Estimated by a model fitted to DFT

At the surrogate HSE06 level, substitutional Na on the C sublattice diffusing with a C vacancy in the +1 charge state in SiC (3C) shows a migration barrier of 4.52 eV.